Estimates, from a fitted model

Columns: ML-estimated static dielectric constant; ML-estimated room-temperature thermal conductivity [W/(m K)]; ML-estimated rigidity modulus [gigapascals]; ML-estimated band gap [eV]; ML-estimated highest optical phonon frequency [meV]
Nb2Br9 7.1, 0.9, 8, 1.54, 36.5
Nd2NiSn3O10 15.8, 3.3, 77, 3.30, 91.6
TmScO3 23.3, 2.9, 90, 5.89, 82.8
In2CuMnO6 21.8, 3.4, 70, 1.53, 81.0
CaY2(SeO3)4 (P-1) 9.8, 1.7, 24, 4.74, 107
SrCu3Pt4O12 15.7, 5.8, 74, 0.98, 80.6
CeTiVO6 22.2, 2.5, 48, 1.90, 110
NaEuO2 13.4, 4.9, 48, 3.54, 56.5
FeTa2BiO8 60, 2.0, 71, 2.27, 108
Sm2ReO5 19.1, 3.0, 75, 1.15, 92.4
K3Eu3SiO8 12.2, 3.1, 39, 3.32, 91.3
BiCoS3 26.7, 1.6, 25, 0.67, 45.5
Ba5Nb2P2O15 (P-3m1) 15.8, 1.5, 42, 3.99, 132
BaZn2V2O8 9.7, 1.7, 27, 3.15, 118
Li2.91Ag0.21BiO4 13.4, 2.5, 43, 2.25, 78.6
KRbTe4O9 16.1, 1.1, 16, 3.53, 94.7
F 2.82, 2.3, 3.5, 6.13, 137
Fe3Li17O19S2 10.1, 3.4, 49, 2.79, 114
SrGeSeO6 9.2, 4.9, 54, 4.65, 94.1
YScSe3 20.2, 1.6, 32, 1.41, 32.2
ScCo2Ru2F15 6.0, 1.9, 19, 2.04, 80.0
La2CrNbO7 26.2, 2.0, 80, 2.46, 99.0
Cs4P2I3RhO16 7.6, 0.9, 15, 2.36, 131
BaSnNb2O8 (P2/c) 26.2, 2.0, 51, 3.72, 109